# Machine-learning estimates for possibly hypothetical materials (not calculations)

Q: What does ML-hybrid DFT (HSE06) give for Li2Ni19Si6O32 (#12)?
A: The static relative permittivity is 9.

Q: What does ML-DFT (r2SCAN) give for La2Si3O9 (P63/m)?
A: The high-frequency dielectric constant ε∞ (r2SCAN) is 3.0.

Task: estimate the ML-DFT (r2SCAN) result for Mn5AsP12Se (#59).
Answer: enthalpy of formation -0.3 eV atom⁻¹

Task: estimate the ML-DFT (r2SCAN) result for amorphous (Y2O3)0.426(Al2O3)0.243(SiO2)0.261(Sc2O3)0.07 (remark: a learned potential made the glass).
Answer: formation energy -3.5 eV atom⁻¹

Q: What does ML-r²SCAN with HSE06 band edges give for Si(001) contacted by La3Sn7, with Ge segregation (remark: this method failed a lab check)?
A: The ΦBn is 0.3 eV.

Task: estimate the ML-DFT (r2SCAN) result for the (110) surface plane of HgN2 (#33) (from the bulk band edges).
Answer: IP 5.2 eV

Q: What does ML-r²SCAN+rVV10 with HSE06 band edges give for a film of AlF3(10-11) [R-3c] on CaSO4(001) [Cmcm], coincidence cell 2?
A: The valence band offset Ev(film) − Ev(substrate) is -3.2 eV.

Task: estimate the ML-DFT (r2SCAN) result for a neutral vacancy on the Pu sublattice (VPu) in K2Pu3O6 (#12) (Pu-rich).
Answer: energy of formation 4.8 eV

Q: What does ML-BEEF-vdW, on RPBE's structures give for the (112) surface plane of Ta5SnB2 (#140)?
A: The OH adsorption energy (BEEF-vdW) is -2.2 eV.

Q: What does ML-DFT (r2SCAN) give for Zn2GaFe2CoSn4 (#1)?
A: The bulk modulus B0 is 81 GPa.

Task: estimate the ML-DFT (r2SCAN) result for a neutral vacancy on the O sublattice (VO) in Sr4FeIr3O12 (#2) (O-rich).
Answer: energy of formation 3.2 eV

Q: What does ML-r²SCAN with HSE06 band edges give for 6H-SiC(0001) contacted by Ni2Ge (remark: this method failed a lab check)?
A: The ΦBn is 1.1 eV.

Q: What does an ML model of the study of a defect (r²SCAN+rVV10, against HSE06's band edges) give for P incorporated on the O sublattice (PO) in CO2 (#205) (remark: further charges may be stable)?
A: The energy of formation of the defect with the Fermi energy at the gap centre, in the growth limit that favours it is 5.1 eV.

Q: What does ML-hybrid DFT (HSE06) give for Ag7MgF12 (R-3)?
A: The predicted bandgap energy is 0.0 eV.

Q: What does ML-hybrid DFT (HSE06) give for Li2Ag2Zn2GeTiO8 (#1)?
A: The enthalpy of formation is -1.7 eV atom⁻¹.

Q: What does ML-DFT (r2SCAN) give for K2PbRh2O6 (#12)?
A: The shear modulus is 41 GPa.